Surrogate-model predictions for real and hypothetical materials (not simulated directly):

According to ML-r²SCAN with HSE06 band edges, an Al-for-Si substitution in ordered BeSiAs0.5P1.5 in C2 (remark: further charges may be stable) has a (+1/0) donor level above the valence band of 0.01 eV.
At the ML-r2SCAN meta-GGA level, Al2 B1 Sc2 Zn4 in Pmc21 shows a plasma frequency ω_p of 3.72 eV.
According to ML-r²SCAN with HSE06 band edges, Nb3Se4/diamond (110) (remark: this method failed a lab check) has an electron barrier height of 3.92 eV.
According to ML-HSE06 hybrid DFT, Rb3Ca2F7 in I4/mmm has a predicted E_gap of 8.23 eV.